monoclinic ScVBr$_{6}$ in P2$_{1}$/m was studied in ML-r2SCAN+rVV10 (remark: without LO-TO splitting), where its highest Γ-point phonon frequency equals 309 1/cm.
Within ML-r2SCAN+U, triclinic Mn$_{2}$In$_{3}$Co$_{5}$F$_{30}$ in P$\bar{1}$ (remark: without LO-TO splitting) is found to have a highest Γ-point phonon frequency of 664 1/cm.
Li$_{41}$B$_{50}$N$_{9}$ glass was studied in ML-r2SCAN meta-GGA (remark: a learned potential made the glass), where its formation energy relative to the pure elements equals -0.4 eV/atom.
a Ni$_{2}$Si contact to InGaP$_{2}$ (001) was studied in ML-r2SCAN meta-GGA, where its energy per unit interface area equals 1.2 J m⁻².
tetragonal CaAgAlSn$_{2}$ in I$\bar{4}$m2 was studied in ML-r2SCAN meta-GGA, where its predicted VBM–CBM gap equals 0.0 eV.
trigonal CsK$_{2}$RbNa$_{2}$As$_{2}$ in P$\bar{3}$m1 was studied in ML-r2SCAN+rVV10, where its m$_{e}$* equals 0.16 m0.
Si$_{88}$H$_{12}$ glass (at.%, 3.035 g/cc) was studied in ML-r2SCAN+rVV10 (remark: a learned potential made the glass), where its Young's modulus of elasticity equals 168 GPa.
crystalline Ru3Zr on amorphous Al2O3 was studied in ML-r2SCAN meta-GGA (remark: a learned potential made the glass), where its unrelaxed work of adhesion equals 3.0 J m⁻².
A dilute substitutional O atom in hexagonal C in P6$_{3}$/mmc was studied in ML-r2SCAN+rVV10, where its solution energy relative to the elemental solute equals 3.2 eV.
(SrO)$_{0.72}$(PbO)$_{0.28}$ glass was studied in ML-r2SCAN with HSE06's shift (remark: a learned potential made the glass; this method failed a lab check), where its predicted optical band gap (Tauc) equals 2.8 eV.
tetragonal Cu$_{2}$BeGeS$_{4}$ in I$\bar{4}$2m was studied in ML-r2SCAN and r2SCAN+rVV10, where its ε$_{∞}$ equals 7.8.
Within ML-DD-RSH-CAM, substitutional O on the S site in monoclinic Cu$_{2}$HgSiTe$_{3}$S in Cm (remark: further charges may be stable) is found to have a charge-state transition level (0/1-) referenced to the VBM of 0.9 eV.
A (010)-oriented surface of orthorhombic TaAsS in Immm was studied in ML-r2SCAN+rVV10, where its surface energy per unit area equals 0.7 J m⁻².
Within an ML model of a dielectric-dependent hybrid+SOC, BaTi$_{0.75}$Sn$_{0.25}$O$_{3}$/BaSnO$_{3}$, (001) orientation, at the in-plane lattice constant of Ba$_{0.5}$Pb$_{0.5}$TiO$_{3}$ (remark: this method failed a lab check) is found to have a barrier height for holes going from BaSn$_{0.25}$Ti$_{0.75}$O$_{3}$ to BaSnO$_{3}$ of 0.6 eV.
PtIn7V7O28(SeO4) in P1 was studied in ML-r2SCANh, where its predicted VBM–CBM gap equals 2.9 eV.
Within ML-r2SCAN+rVV10, C$_{57}$H$_{43}$ glass (at.%, 2.380 g/cc) (remark: a learned potential made the glass) is found to have a Young's modulus of elasticity of 342 GPa.
VCoSi on ZnSe(001) was studied in ML-r2SCAN meta-GGA, where its energy per unit interface area equals 1.8 J m⁻².
Within ML-r2SCAN+rVV10 with HSE06 band edges, a trigonal SrMg$_{2}$As$_{2}$ (0001)/cubic BaSnO$_{3}$ (110) junction is found to have a barrier height for holes going from SrMg$_{2}$As$_{2}$ to BaSnO$_{3}$ of 2.9 eV.
Within ML-r2SCAN meta-GGA, a neutral vacancy on the Al sublattice in orthorhombic ScAlSiO$_{5}$ in Pmma (Al-rich) is found to have an E$_{form}$ of 12.9 eV.
Within ML-HSE06 hybrid DFT, a vacancy on the Cu sublattice in monoclinic InCuGeSe$_{3}$ in Cc (remark: further charges may be stable) is found to have a charge-state transition level (0/1-) referenced to the VBM of 0.0 eV.
Sc2Co5Cl6O25 in Ima2 (at 300 K) was studied in ML-r2SCAN meta-GGA, where its κ$_{L}$ (isotopically pure) equals 1.3 W/m·K.
Cd vacancy in Na2CdHgBr3Cl3 in Pnma was studied in ML-r2SCAN+rVV10 with HSE06 band edges (remark: further charges may be stable), where its charge-state transition level (1+/0) referenced to the VBM equals 0.8 eV.
A (401)-oriented surface of monoclinic Mg$_{2}$PtTi$_{2}$O$_{8}$ in C2/m was studied in ML-r2SCAN meta-GGA, where its ionization potential (IP) equals 6.3 eV.
Within ML-HSE06 hybrid DFT, substitutional N on the O site in klebelsbergite (Sb$_{4}$O$_{4}$(SO$_{4}$)(OH)$_{2}$) (remark: further charges may be stable) is found to have a charge-state transition level (1+/0) referenced to the VBM of 0.5 eV.